To the reader: each result here is what a machine-learned model estimates the named functional would give, not a calculation or measurement. Some random noise has been added.

Estimated r²SCAN puts the relaxed separation energy per unit area for Li(110) deposited over nitrogen at 1/4 monolayer coverage on AlN(11-20) (wurtzite type) (remark: not checked against measurements) at 1.8 J/m².
In the case of the NiAl(110)/Hf-terminated SrHfO3(101) (orthorhombic perovskite type) stack with carbon impurities at 1.4e15 cm⁻² between the layers (remark: not checked against measurements), the film-substrate work of separation (including relaxation, with the impurity remaining on the surface where it is more stable) from estimated r²SCAN is 0.0 J/m².
The predicted relaxed work of separation for the W(110)/Al2SiO5(001) (andalusite type) boundary decorated with 11.4 atoms of hydrogen per square nanometre (remark: not checked against measurements), using estimated r²SCAN, is 0.59 J/m².
Note on Al(111)/TiSi2(010) (C49 structure) with oxygen at 0.39 monolayer coverage between film and substrate (remark: not checked against measurements): impurity-modified work of separation with estimated r²SCAN is 1.1 J/m².
For the Sn(100)/PdCoO2(01-12) (delafossite type) stack with 9.7 atoms of hydrogen per square nanometre between the layers (remark: this method has passed no lab check, and failed one on pairs that react), the relaxed film-substrate work of separation at the estimated r2SCAN+rVV10 level of theory is 1.24 J/m².
